Surrogate-model predictions:

ML-r2SCAN gives amorphous Sb46Ti35Sr19 oxide (remark: a learned potential made the glass) a per-atom formation energy of -2.48 eV/atom.

ML-r2SCAN predicts that Ba6Ac2W3O18 [R-3m] (remark: without LO-TO splitting) has a highest optical phonon frequency at Γ of 839 1/cm.

ML-r2SCAN predicts that LaAgTa2O7 [Cc] (at 300 K) has a κ_lat without phonon-isotope scattering of 1.71 W/m-K.

ML-r²SCAN+rVV10 with HSE06 band edges gives BaSe(100) with a HoRh(110) overlayer (remark: this method failed a lab check; 4f levels left out) an n-type Schottky barrier of 0.23 eV.

ML-r2SCAN gives the Ba₂GeO₆Ti(211) surface [Fm3̄m] an ionization potential (IP) of 5.93 eV.

ML-r2SCAN predicts that a neutral oxygen vacancy in Hf₂LaNaO₆ [Pmn2₁] (O-rich regime) has a ΔEf of 6.98 eV.

ML-r²SCAN+rVV10 with HSE06 band edges gives NdBO₃(101) with a Dy(101̄1) overlayer, coincidence cell 3 (remark: this method failed a lab check; 4f levels left out) an n-type Schottky barrier of 1.33 eV.

ML-r2SCAN gives Al₃CoPrZn [P6̄m2] an intrinsic resistivity at 300 K of 37.3 micro-ohm cm.

ML-r²SCAN with HSE06 band edges predicts that NiSi₂ in contact with AlGaN₂(0001) (remark: this method failed a lab check) has an n-type Schottky barrier of 1.35 eV.

ML-r2SCAN gives a dilute Al solute in Mo [Im-3m] a solution energy referenced to the solute's elemental chemical potential of -0.65 eV.

ML-r²SCAN+rVV10 gives amorphous 69.5Ga₂O₃-30.5MgO (mol%) (remark: a learned potential made the glass) a tensile modulus of 115 GPa.

ML-r2SCAN predicts that As₂CuGa₃Se₂ [Pnnm] has an isotope-pure κph at T = 300 K, averaged over directions (BTE, r2SCAN) of 8.4 W/m-K.